Machine-learning estimates, not calculations

ML-predicted HSE06 gives substitutional Fe on the Hf site next to Mn on the Hf sublattice in polar orthorhombic HfO2 in Pca21 (remark: shallow levels aren't counted) a transition level above valence band (+3/+2) of 0.5 eV.